Surrogate-model predictions

1. 3C-SiC, Sn on C's site next to interstitial Co: surrogate HSE06 pair binding energy (Sn_C(0) + Co_i(+1) → Sn_C–Co_i(+1)) 0.26 eV
2. silicon, complex of a single Cu atom replacing Si and the P-on-Si substitution at nearest-neighbour separation: ML-HSE06 equilibrium binding energy at mid-gap 1.06 eV
3. θ-Al2O3, single Mg atom replacing Al and the C_i defect on neighbouring sites: surrogate HSE06 binding energy for E_F pinned at mid-gap 0.79 eV
4. m-HfO2, V_Hf vacancy beside the hafnium vacancy: ML-estimated HSE06 binding energy (positive if they attract) (Fermi level at mid-gap) -1.72 eV
5. hafnon, HfSiO4, nearest-neighbor pair of substitutional Re on the Hf sublattice and substitutional B on the Si sublattice: surrogate HSE06 binding energy associated with B_Si(-1) + Re_Hf(0) → B_Si–Re_Hf(-1) 0.09 eV
6. α-quartz SiO2, Hf_Si-Te_O complex: estimated HSE06 binding energy associated with Hf_Si(0) + Te_O(+2) + 2 h⁺ → Hf_Si–Te_O(+4) 2.74 eV
7. bixbyite In2O3, nearest-neighbour pair of an empty In lattice site and Ni at an interstitial site: surrogate HSE06 charge-neutral pair binding energy 3.74 eV
8. SiGe, ordered as zinc blende (the real alloy is random), antimony at a germanium site next to a Co_i interstitial: surrogate HSE06 binding energy with the Fermi level at the conduction band's bottom 0.17 eV